Approximate values: calculated results with some random noise added.

If approximate HSE06 + spin-orbit coupling is used for In0.1875Al0.8125As0.5P0.5/AlAs0.4375P0.5625 on AlAs0.5625P0.4375(001), the resulting VBO (In0.1875Al0.8125As0.5P0.5 relative to AlAs0.4375P0.5625) is about 0.08 eV.
Using approximate dielectric-dependent hybrid + spin-orbit coupling, we find that the VBO (LaInO3 relative to SrHfO3) for the interface of LaInO3 with SrHfO3, (001) orientation, at the in-plane lattice constant of SrHfO3 is about 0.71 eV.
For the interface of Sr0.5Pb0.5Zr0.75Ti0.25O3 with CaZr0.75Hf0.25O3, (001) orientation, at the in-plane lattice constant of Sr0.5Pb0.5Zr0.75Ti0.25O3, the approximate dielectric-dependent hybrid + spin-orbit coupling VBO (Sr0.5Pb0.5Zr0.75Ti0.25O3 relative to CaZr0.75Hf0.25O3) is 1.29 eV.
Entry for the interface of AlGaSb (Al fraction 0.1875) with GaAsSb (Sb fraction 0.9375), (001) orientation, at the in-plane lattice constant of GaSb: approximate HSE06 + spin-orbit coupling VBO (Al0.1875Ga0.8125Sb relative to GaAs0.0625Sb0.9375) = about 0.07 eV.
Note that the approximate HSE06 + spin-orbit coupling VBO (InAs0.8125P0.1875 relative to InAs0.4375P0.5625) for the interface of InAsP (P fraction 0.1875) with InAsP (P fraction 0.5625), (001) orientation, at the in-plane lattice constant of GaSb is 0.10 eV.
In this work, the VBO (Al0.5625Ga0.4375Sb relative to AlAs0.0625Sb0.9375) for Al0.5625Ga0.4375Sb/AlAs0.0625Sb0.9375 on InAs(001) at the approximate HSE06 + spin-orbit coupling level is about 0.3 eV.
Q: What is the approximate HSE06 + spin-orbit coupling VBO (In0.5Al0.5Sb relative to InAs0.5625Sb0.4375) for the interface of InAlSb (In fraction 0.5) with InAsSb (Sb fraction 0.4375), (110) orientation, at the in-plane lattice constant of In0.5Al0.5Sb (remark: a layer has next to no gap)? A: about -0.1 eV.
Approximate HSE06 + spin-orbit coupling predicts the VBO (GaAs relative to GaAs0.875P0.125) for GaAs/GaAs0.875P0.125 on GaAs(001) to be about 0.2 eV.
For the interface of Cd0.3125Mg0.6875S0.25Se0.75 with Hg0.0625Mg0.9375S0.6875Se0.3125, (001) orientation, at the in-plane lattice constant of ZnSe0.6875Te0.3125, the VBO (Cd0.3125Mg0.6875S0.25Se0.75 relative to Hg0.0625Mg0.9375S0.6875Se0.3125) expected from approximate HSE06 + spin-orbit coupling is about 0.7 eV.
Next is the interface of NaTa0.25Nb0.75O3 with SrTiO3, (001) orientation, at the in-plane lattice constant of NdGaO3, where approximate dielectric-dependent hybrid + spin-orbit coupling puts the VBO (NaTa0.25Nb0.75O3 relative to SrTiO3) at -0.51 eV.
The VBO (In0.6875Al0.3125As relative to GaSb) for In0.6875Al0.3125As/GaSb on InAs(110), according to approximate HSE06 + spin-orbit coupling, is -0.77 eV.
Estimated VBO (In0.1875Al0.8125Sb relative to AlAs0.3125Sb0.6875) for the interface of InAlSb (In fraction 0.1875) with AlAsSb (Sb fraction 0.6875), (001) orientation, at the in-plane lattice constant of InAs (approximate HSE06 + spin-orbit coupling): about 0.32 eV.
For reference, the approximate HSE06 + spin-orbit coupling VBO (ZnS0.4375Se0.5625 relative to Hg0.125Zn0.875Se) for the interface of ZnSSe (Se fraction 0.5625) with HgZnSe (Hg fraction 0.125), (001) orientation, at the in-plane lattice constant of ZnSe is -0.5 eV.
In this work, the VBO (Ca0.5Pb0.5Sn0.75Ti0.25O3 relative to KTa0.75Nb0.25O3) for Ca0.5Pb0.5Sn0.75Ti0.25O3/KTa0.75Nb0.25O3 on KTa0.75Nb0.25O3(001) at the approximate dielectric-dependent hybrid + spin-orbit coupling level is about 0.8 eV.
Entry for the interface of β-(In0.125Ga0.875)2O3 with β-Al0.75In0.5Ga0.75O3, (001) orientation, at the in-plane lattice constant of β-Al0.75In0.5Ga0.75O3 (remark: this method failed a lab check: barrier for holes): approximate dielectric-dependent hybrid + spin-orbit coupling VBO (β-In0.25Ga1.75O3 relative to β-Al0.75In0.5Ga0.75O3) = -0.2 eV.
